{"compound": "cadmium orthoarsenate", "space_group": "R-3m, No. 166", "system": "interstitial oxygen, at the defect's most favorable μ limit", "method": "ML-r2SCAN with HSE06 band edges", "remark": "further charges may be stable", "formation energy (E_F = E_g/2) [eV]": 2.89}
{"compound": "CsH3Se2O8", "space_group": "P21/c, No. 14", "system": "gallium atom occupying a cesium lattice site, at the defect's most favorable μ limit", "method": "ML-r2SCAN with HSE06 band edges", "remark": "further charges may be stable", "formation energy (E_F = E_g/2) [eV]": 2.80}
{"compound": "Sc2TeS2", "space_group": "Immm, No. 71", "system": "manganese interstitial", "method": "an ML model of the study of a defect (r2SCAN+rVV10, against HSE06's band edges)", "remark": "further charges may be stable", "E_f(defect) at E_F = (E_V + E_C)/2 for the most favorable chemical potentials [eV]": -0.19}
{"compound": "monoclinic monobasic potassium phosphate", "space_group": "P21, No. 4", "system": "fluorine atom occupying an oxygen lattice site, at the defect's most favorable μ limit", "method": "ML-r2SCAN with HSE06 band edges", "remark": "further charges may be stable", "formation energy (E_F = E_g/2) [eV]": 1.21}